HfMoN2 (P4/mmm)
functional: ML-HSE
estimated E_g: 0.00 eV

ordered InSe0.75S0.25 (P63mc)
functional: ML-DD-r2SCANH with spin-orbit coupling
estimated E_g: 1.52 eV

Ni9O13 (P-1)
functional: ML-HSE
estimated E_g: 1.74 eV

Pt2CrTiO6 (P2/m)
functional: ML-HSE
estimated E_g: 0.03 eV

Ta2CoIrSn2 (Pm)
functional: ML-HSE
estimated E_g: 1.48 eV

Ga2AlSb3 (Cmc21)
functional: ML-HSE
estimated E_g: 1.16 eV

Sn2Ta2O7 (P1)
functional: ML-HSE
estimated E_g: 2.58 eV

Rb2NaTmBr6 (Fm-3m)
functional: ML-HSE
remark: 4f levels left out
estimated E_g: 5.49 eV

Cu2NbS4 (P-42m)
functional: ML-HSE
estimated E_g: 0.00 eV

ErAlSeO6 (P-31c)
functional: ML-HSE
remark: 4f levels left out
estimated E_g: 5.09 eV

ordered Hg0.5Mg0.5S (Cm)
functional: ML-HSE
estimated E_g: 2.02 eV

lithium dimolybdate (C2/c)
functional: ML-HSE
estimated E_g: 5.13 eV